Rough figures, taken from calculations and perturbed at random

AlN, v_Al-Mg_Al complex by approximate hybrid DFT (HSE06) (remark: Mg_Al–v_Al(+2) can rearrange into a lower defect; the host may rearrange around Mg_Al–v_Al(+2); Mg_Al–v_Al can rearrange into a lower defect; v_Al can rearrange into a lower defect) => E_bind (energy released on pairing) for (Mg_Al–v_Al)⁺² from Mg_Al⁰ + v_Al⁺¹ + h⁺ 0.45 eV